Predictions of a model fitted to DFT (not calculations):

ML-r2SCAN run on intermetallic CaMn5Al7 (Imm2) finished: mean linear thermal expansion at 300 K = 14.5 ppm/K